Surrogate-model predictions

film of ErSb(100) (Fm3̄m) on Sn(100) (I4₁/amd); ML-predicted r2SCAN+rVV10; work of separation 0.98 J/m2
P63/mmc MnSb(10-11) on I4/mmm WSi2(001); ML-predicted r2SCAN+rVV10; work of separation 2.31 J/m2
film of YSi(010) (Cmcm) on Mo₃B₂(100) (P4/mbm); ML-predicted r2SCAN+rVV10; work of separation 2.77 J/m2
Pnma CaH2(001) on P-3m1 CaZn2P2(0001); ML-predicted r2SCAN+rVV10; work of separation 0.97 J/m2